# Values estimated by a neural network for materials that may not exist

AgInBiSe4 in Imma | ML-r2SCAN | modulus of rigidity 11.1 GPa
Ni3Pu4SrBa8O24 in C2, #5 | ML-r2SCAN | modulus of rigidity 50 GPa